A fitted model's guesses for real and hypothetical materials (not simulated directly):

Task: estimate the ML-r²SCAN+rVV10 result for ML α-In2Se3 (octahedral indium down)/rhodium(100).
Answer: ideal work of separation (unrelaxed) 3.6 J/m^2

Task: estimate the ML-r²SCAN+rVV10 result for monolayer MoTe2 on AuAl2(111).
Answer: ideal work of separation (unrelaxed) 0.6 J/m^2

Task: estimate the ML-r²SCAN+rVV10 result for monolayer TiS3 on Bi(01-12).
Answer: ideal work of separation (unrelaxed) 0.4 J/m^2

Q: What does ML-r²SCAN+rVV10 give for monolayer phosphorene on Mo(110)?
A: The ideal work of separation (unrelaxed) is 4.8 J/m^2.

Q: What does ML-r²SCAN+rVV10 give for ML tin diselenide/bismuth(01-12)?
A: The ideal work of separation (unrelaxed) is 0.4 J/m^2.

Q: What does ML-r²SCAN+rVV10 give for ML α-In2Se3 (octahedral indium down)/tantalum nitride (100)?
A: The ideal work of separation (unrelaxed) is 2.9 J/m^2.

Task: estimate the ML-r²SCAN+rVV10 result for monolayer ZrNCl on WSi2(110).
Answer: ideal work of separation (unrelaxed) 0.4 J/m^2

Q: What does ML-r²SCAN+rVV10 give for ML palladium disulfide/zirconium ditelluride?
A: The ideal work of separation (unrelaxed) is 0.3 J/m^2.

Task: estimate the ML-r²SCAN+rVV10 result for ML α-In2Se3 (octahedral indium down)/1T-TaSe2.
Answer: ideal work of separation (unrelaxed) 0.3 J/m^2

Task: estimate the ML-r²SCAN+rVV10 result for ML bismuth telluride/molybdenum(111).
Answer: ideal work of separation (unrelaxed) 2.9 J/m^2

Q: What does ML-r²SCAN+rVV10 give for ML tin monosulfide/zirconium silicon selenide?
A: The ideal work of separation (unrelaxed) is 0.3 J/m^2.

Q: What does ML-r²SCAN+rVV10 give for ML titanium trisulfide/Ti3C2Cl2?
A: The ideal work of separation (unrelaxed) is 0.3 J/m^2.

Task: estimate the ML-r²SCAN+rVV10 result for monolayer PtTe2 on Mg(10-10).
Answer: ideal work of separation (unrelaxed) 0.8 J/m^2

Task: estimate the ML-r²SCAN+rVV10 result for ML MoSi2N4/molybdenum disilicide (110).
Answer: ideal work of separation (unrelaxed) 0.4 J/m^2

Task: estimate the ML-r²SCAN+rVV10 result for ML α-In2Se3 (tetrahedral indium down)/tungsten(110).
Answer: ideal work of separation (unrelaxed) 5.1 J/m^2

Task: estimate the ML-r²SCAN+rVV10 result for ML MoSSe (Se side down)/hafnium ditelluride.
Answer: ideal work of separation (unrelaxed) 0.3 J/m^2

Task: estimate the ML-r²SCAN+rVV10 result for ML zirconium disulfide/yttrium(0001).
Answer: ideal work of separation (unrelaxed) 3.0 J/m^2

Task: estimate the ML-r²SCAN+rVV10 result for ML tin monosulfide/cadmium(10-10).
Answer: ideal work of separation (unrelaxed) 0.5 J/m^2

Q: What does ML-r²SCAN+rVV10 give for ML tin monoxide/molybdenum disilicide (110)?
A: The ideal work of separation (unrelaxed) is 1.3 J/m^2.

Task: estimate the ML-r²SCAN+rVV10 result for ML tungsten diselenide/yttrium(0001).
Answer: ideal work of separation (unrelaxed) 1.8 J/m^2

Q: What does ML-r²SCAN+rVV10 give for ML arsenene/platinum(110)?
A: The ideal work of separation (unrelaxed) is 2.7 J/m^2.

Q: What does ML-r²SCAN+rVV10 give for ML WSSe (Se side down)/silver(111)?
A: The ideal work of separation (unrelaxed) is 0.6 J/m^2.

Q: What does ML-r²SCAN+rVV10 give for ML bismuth oxyiodide/niobium diselenide?
A: The ideal work of separation (unrelaxed) is 0.2 J/m^2.

Task: estimate the ML-r²SCAN+rVV10 result for monolayer TiS3 on Ir(100).
Answer: ideal work of separation (unrelaxed) 3.1 J/m^2

Task: estimate the ML-r²SCAN+rVV10 result for ML lead iodide/palladium(111).
Answer: ideal work of separation (unrelaxed) 1.1 J/m^2

Task: estimate the ML-r²SCAN+rVV10 result for ML h-BN/bismuth(01-12).
Answer: ideal work of separation (unrelaxed) 0.3 J/m^2

Task: estimate the ML-r²SCAN+rVV10 result for ML tungsten diselenide/iridium oxide (110).
Answer: ideal work of separation (unrelaxed) 0.5 J/m^2

Task: estimate the ML-r²SCAN+rVV10 result for ML bismuth selenide/PtTe.
Answer: ideal work of separation (unrelaxed) 0.3 J/m^2

Q: What does ML-r²SCAN+rVV10 give for ML molybdenum diselenide/yttrium(0001)?
A: The ideal work of separation (unrelaxed) is 2.0 J/m^2.

Task: estimate the ML-r²SCAN+rVV10 result for ML antimony telluride/rhodium(110).
Answer: ideal work of separation (unrelaxed) 3.4 J/m^2

Q: What does ML-r²SCAN+rVV10 give for ML bismuth oxyiodide/antimony(01-12)?
A: The ideal work of separation (unrelaxed) is 0.3 J/m^2.

Q: What does ML-r²SCAN+rVV10 give for ML palladium diselenide/rhodium(111)?
A: The ideal work of separation (unrelaxed) is 2.7 J/m^2.